Calculated results with some random noise added

| Formula | Space group | Case | Method | Remark | Result |
|---|---|---|---|---|---|
| low quartz (O2Si) | - | hafnium–sulfur complex (Hf_Si–S_O) | approximate HSE06 | - | association energy (energy released on pairing) for (Hf_Si–S_O)[+] from Hf_Si[0] + S_O[+] 0.77 eV |
| BeO | P63mc | Ni migration by the vacancy mechanism, wurtzite, on Be's site, paired with a vacancy of Be, charge -2, unpaired electrons: 2 | approximate r²SCAN | - | energy barrier for migration within the (0 0 1) plane 2.07 eV |
| HfZrO4 | Pc | F on O's site next to interstitial O, an ordered alloy | approximate HSE06 | the host may rearrange around F_O–O_i(+1) | association energy (energy released on pairing) for (F_O–O_i)[+] from F_O[+] + O_i[0] -0.35 eV |
| rutile TiO2 | P42/mnm | Nb on Ti's site next to interstitial H | approximate HSE06 | sensitive to the host's soft mode | association energy (energy released on pairing) for neutral defects -0.05 eV |
| bixbyite O3Y2 | - | vacancy-assisted diffusion of substitutional chlorine on oxygen sites, singly positive | approximate r²SCAN | At the highest saddle the closed shell isn't the lowest electronic state; If the spin changes on the way, to 2 unpaired electrons, the barrier in r2SCAN could be as low as 2.29 eV | migration barrier in all three dimensions 2.11 eV |
| Si-I | - | germanium–silicon complex (Ge_Si–Si_i) | approximate HSE06 | - | association energy (energy released on pairing) for Fermi level in the middle of the gap 0.34 eV |
| monoclinic Ga2O3 | - | iron–silicon complex (Fe_Ga–Si_Ga) | approximate HSE06 | - | association energy (energy released on pairing) for neutral defects 0.75 eV |
| zinc blende SeZn | - | diffusion of interstitial carbon, doubly positive | approximate HSE06 | - | migration barrier in all three dimensions 1.25 eV |
| monoclinic O2Zr | P2_1/c, monoclinic | nitrogen–titanium complex (N_O–Ti_Zr) | approximate HSE06 | - | transition level ε(4+/3+) measured from the VBM 1.32 eV |
| alpha-Al2O3 | R-3c, rhombohedral | gallium–magnesium complex (Ga_Al–Mg_Al) | approximate HSE06 | - | transition level ε(2+/+) measured down from the CBM 7.88 eV |
| baddeleyite-type HfO2 | - | carbon–yttrium complex (C_O–Y_Hf) | approximate HSE06 | - | association energy (energy released on pairing) for (C_O–Y_Hf)[3+] from C_O[4+] + Y_Hf[-] 1.24 eV |
| Ge-I | - | bismuth–bismuth complex (Bi_Ge–Bi_Ge) | approximate HSE06 | - | association energy (energy released on pairing) for (Bi_Ge–Bi_Ge)[0] from Bi_Ge[+] + Bi_Ge[+] + 2 e⁻ 0.6 eV |
| wurtzite AlN | - | titanium–zinc complex (Ti_Al–Zn_Al) | approximate HSE06 | - | transition level ε(0/-) measured from the VBM 3.86 eV |
| 4H-SiC | P63mc | Cl on C's site next to N on C's site | approximate HSE06 | Cl_C–N_C(+4) may not be converged | transition level ε(4+/3+) measured from the VBM 1.87 eV |
| wurtzite GaN | P6_3mc, hexagonal | lithium–vacancy complex (Li_Ga–V_N) | approximate HSE06 | - | transition level ε(+/-) measured from the VBM 1.67 eV |
| hexagonal La2O3 | - | germanium–oxygen complex (Ge_La–O_i) | approximate HSE06 | - | transition level ε(3+/2+) measured from the VBM 0.99 eV |
| garnet Al5O12Y3 | - | diffusion of interstitial gold, singly positive | approximate HSE06 | - | migration barrier in all three dimensions 0.37 eV |
| beta-N4Si3 | P6_3/m, hexagonal | hydrogen–oxygen complex (H_i–O_i) | approximate HSE06 | the host may rearrange around H_i–O_i(-1) | transition level ε(-/3-) measured from the VBM 5.31 eV |
| GaInO4Zn | P2/m, monoclinic | lithium–fluorine complex (Li_Zn–F_i), chemically ordered alloy | approximate HSE06 | Li_Zn–F_i can rearrange into a lower defect | transition level ε(-/2-) measured from the VBM 1.47 eV |
| HfSiO4 | I41/amd | B on Si's site next to N on O's site | approximate HSE06 | - | association energy (energy released on pairing) for (B_Si–N_O)[3+] from B_Si[-] + N_O[4+] 4.46 eV |
| α-quartz GeO2 | P3121 | P on Ge's site next to a vacancy of Ge | approximate HSE06 | the host may rearrange around P_Ge–v_Ge(+1); the host may rearrange around P_Ge–v_Ge(0); P_Ge–v_Ge can rearrange into a lower defect | transition level ε(+/0) measured from the VBM 2.71 eV |
| orthorhombic F3Y | - | diffusion of interstitial cobalt, triply positive | approximate r²SCAN | At the highest saddle the closed shell isn't the lowest electronic state; If the spin changes on the way, to 4 unpaired electrons, the barrier in r2SCAN could be as low as 2.11 eV; If the spin changes on the way, to 4 unpaired electrons, the barrier in HSE06 could be as low as 1.87 eV; If the spin changes on the way, to 2 unpaired electrons, the barrier in r2SCAN in the smaller cell could be as low as 2.62 eV | migration energy barrier along the [0 1 0] direction 2.81 eV |
| Si2N2O | Cmc21 | Al migration by the interstitial mechanism, orthorhombic, charge +3 | approximate r²SCAN | - | migration energy barrier along the [0 0 1] direction 0.6 eV |
| 2H-MoS2 | P63/mmc | P on S's site next to a vacancy of Mo | approximate HSE06 | P_S–v_Mo(0) can rearrange into a lower defect; P_S–v_Mo(-1) can rearrange into a lower defect; P_S–v_Mo can rearrange into a lower defect | transition level ε(0/-) measured down from the CBM 1.24 eV |